Learned estimates of DFT results for materials that may not exist.

Task: estimate the ML-DFT (r2SCAN) result for Sr₃Y(AlSe₃)₃ (space group Cm, #8).
Answer: energy of formation -1.73 eV per atom

Task: estimate the ML-r2SCAN+rVV10 with HSE06 band edges result for copper gallium diselenide (110) [I4̄2d] with a zinc telluride (110) [F4̄3m] overlayer, coincidence cell 2.
Answer: valence offset (film less substrate) 0.02 eV

Task: estimate the ML-r2SCAN+rVV10 result for TiCrIn₂Ge₈ (space group Pbam, #55).
Answer: shear modulus 47.1 GPa

Task: estimate the ML-r2SCAN+rVV10 with HSE06 band edges result for zirconium digermanide (010) [Cmcm] on top of YAG (100) [Ia3̄d] (remark: this method failed a lab check).
Answer: electron barrier 1.54 eV